Within ML-r2SCAN+U, the gallium chromium sulfide GaCrS₃ in C2/c, No. 15 (at a temperature of 300 K) is found to have a lattice thermal conductivity κ_pure of isotopically pure material of 13 W/mK.
HfInNiIrS₃ in P1̄, No. 2 (at a temperature of 300 K) was studied in ML-r2SCAN+rVV10, where its lattice thermal conductivity κ_pure of isotopically pure material equals 1.7 W/mK.
Al4Ga2Hg2Te2S9 in I-4 (temperature: 300) was studied in ML-DFT-r2SCAN, where its direction-averaged phonon thermal conductivity of the isotopically pure crystal at room temperature from the Boltzmann transport equation with r2SCAN equals 1.8 W/mK.
the copper cadmium aluminum telluride CuCdAlTe₃ in C222₁, No. 20 (temperature: 300) was studied in ML-DFT-r2SCAN, where its direction-averaged phonon thermal conductivity of the isotopically pure crystal at room temperature from the Boltzmann transport equation with r2SCAN equals 5 W/mK.
Within ML-DFT-r2SCAN, the lithium tantalum oxide Li₃Ta₇O₁₉ in P6₃/m, No. 176 (at a temperature of 300 K) is found to have a lattice thermal conductivity κ_pure of isotopically pure material of 2.4 W/mK.
Within ML-DFT-r2SCAN, NdY₂BeSbSe₇ in P3̄1m, No. 162 (at a temperature of 300 K) is found to have a lattice thermal conductivity κ_pure of isotopically pure material of 1.3 W/mK.
Within ML-DFT-r2SCAN, the barium tungsten oxide BaWO₄ in Cmcm, No. 63 (at a temperature of 300 K) is found to have a lattice thermal conductivity κ_pure of isotopically pure material of 3 W/mK.
the magnesium beryllium selenide MgBe₄Se₅ in I4̄, No. 82 (temperature: 300) was studied in ML-r2SCAN+rVV10, where its direction-averaged phonon thermal conductivity of the isotopically pure crystal at room temperature from the Boltzmann transport equation with r2SCAN equals 36 W/mK.
the silver scandium titanium sulfide AgScTiS₄ in Imma, No. 74 (temperature: 300) was studied in ML-DFT-r2SCAN, where its direction-averaged phonon thermal conductivity of the isotopically pure crystal at room temperature from the Boltzmann transport equation with r2SCAN equals 1.9 W/mK.
Li3Mg3TaAg6O10 in P21/m (temperature: 300) was studied in ML-DFT-r2SCAN, where its direction-averaged phonon thermal conductivity of the isotopically pure crystal at room temperature from the Boltzmann transport equation with r2SCAN equals 6 W/mK.
Within ML-DFT-r2SCAN, the silver aluminum chromium selenide AgAl₂Cr₃Se₈ in R3m, No. 160 (at a temperature of 300 K) is found to have a lattice thermal conductivity κ_pure of isotopically pure material of 5 W/mK.
the lithium zinc phosphide Li₄ZnP₂ in R3̄m, No. 166 (temperature: 300) was studied in ML-DFT-r2SCAN, where its direction-averaged phonon thermal conductivity of the isotopically pure crystal at room temperature from the Boltzmann transport equation with r2SCAN equals 4 W/mK.
RbBaSbSe₂S₂ in P1̄, No. 2 (at a temperature of 300 K) was studied in ML-r2SCAN+rVV10, where its lattice thermal conductivity κ_pure of isotopically pure material equals 0.4 W/mK.
Ag₃Ga₃SiSe₈ in P4̄, No. 81 (at a temperature of 300 K) was studied in ML-r2SCAN+rVV10, where its lattice thermal conductivity κ_pure of isotopically pure material equals 0.7 W/mK.
Ga₂SbP in I4̄2d, No. 122 was studied in ML-r2SCAN+rVV10, where its direction-averaged phonon thermal conductivity of the isotopically pure crystal at room temperature from the Boltzmann transport equation with r2SCAN equals 29 W/mK.
Within ML-DFT-r2SCAN, Cu(ClO3)2 in P21 (at 300 K) is found to have a lattice thermal conductivity κ_pure of isotopically pure material of 1.2 W/mK.
Within ML-DFT-r2SCAN, SrScPO in Pmc2₁, No. 26 (at a temperature of 300 K) is found to have a lattice thermal conductivity κ_pure of isotopically pure material of 5 W/mK.
Within ML-DFT-r2SCAN, Be2WSe3O10 in Pc (at 300 K) is found to have a lattice thermal conductivity κ_pure of isotopically pure material of 2.7 W/mK.
YSb3Te6 in R3m was studied in ML-r2SCAN+rVV10, where its direction-averaged phonon thermal conductivity of the isotopically pure crystal at room temperature from the Boltzmann transport equation with r2SCAN equals 1.4 W/mK.
Within ML-r2SCAN+U, AgGeO₂ in P1, No. 1 (at a temperature of 300 K) is found to have a lattice thermal conductivity κ_pure of isotopically pure material of 1.4 W/mK.
Within ML-r2SCAN+U, the nickel palladium oxide Ni₆PdO₈ in Fm3̄m, No. 225 (at a temperature of 300 K) is found to have a lattice thermal conductivity κ_pure of isotopically pure material of 17 W/mK.
Within ML-DFT-r2SCAN, C₁₀H₁₀O₇ in P1̄, No. 2 (at a temperature of 300 K) is found to have a lattice thermal conductivity κ_pure of isotopically pure material of 1.6 W/mK.
La₆As₄O₁₂Se₃ in Fd3̄m, No. 227 (at a temperature of 300 K) was studied in ML-DFT-r2SCAN, where its lattice thermal conductivity κ_pure of isotopically pure material equals 1.4 W/mK.
Within ML-r2SCAN+rVV10, the barium calcium sulfide BaCa₂S₃ in P3̄m1, No. 164 (at a temperature of 300 K) is found to have a lattice thermal conductivity κ_pure of isotopically pure material of 5 W/mK.